Machine-learning estimates, not calculations

formula  functional  remark  work of separation [J/m^2]
Pnma FeB(110) on Fm-3m NaI(100)  surrogate r2SCAN+rVV10  this method failed a lab check: work of separation  0.3
P6/mmm YCu5(0001) on Fm-3m Ag(111)  surrogate r2SCAN+rVV10  -  2.82
TiSi(110) [Pnma]/C(0001) [P63/mmc] interface  surrogate r2SCAN+rVV10  -  0.53
MgB9N(0001) [R-3m]/BaBr2(001) [Pnma] interface  surrogate r2SCAN+rVV10  -  0.53
CuCl(110) [F-43m]/MgSiN2(010) [Pna21] interface  surrogate r2SCAN+rVV10  -  1.07
R-3m AgInO2(11-20) on R-3m RbErS2(10-14)  surrogate r2SCAN+rVV10  -  0.89
TaSe3(001) [P21/m]/PtAl(110) [P213] interface  surrogate r2SCAN+rVV10  -  1.37
Pm-3m TiRe(110) on P-6m2 TaN(10-10)  surrogate r2SCAN+rVV10  -  3.95
Fm-3m Au(100) on I4/mmm Mn3Ga(001)  surrogate r2SCAN+rVV10  -  3.4
Na(110)/aluminium diboride-type MgB2(10−11) interface  surrogate r2SCAN+rVV10  this method has passed no lab check, and failed one on pairs that react  1.07
Pt3Sn(111)/anti-rutile-type Ti2N(101) interface  surrogate r2SCAN+rVV10  this method has passed no lab check, and failed one on pairs that react  3.69
MoC(11-20) [P-6m2]/AlP(111)A [F-43m] interface  surrogate r2SCAN+rVV10  this method failed a lab check: work of separation  2.22